ML-r²SCAN predicts that tetragonal Mo3Bi [I4/mmm, No. 139] has a bulk resistivity at room temperature of 37.7 micro-ohm cm.
ML-r²SCAN gives rhombohedral Sm6Sc4Ni3Pt3 [R3m, No. 160] a bulk resistivity at room temperature of 207 micro-ohm cm.